Rough figures, taken from calculations and perturbed at random

approximate r2SCAN run on SrTiO3 in I4/mcm, Na migration by the interstitial mechanism, tetragonal, charge +1 finished: migration barrier for 3D percolation = 1.13 eV